# Learned estimates of DFT results for known or invented materials (not first-principles results)

ML-DFT-r2SCAN gives In7ScO12 (C2/c) (at 300 K) a lattice thermal diffusivity of 3.9 mm²/s.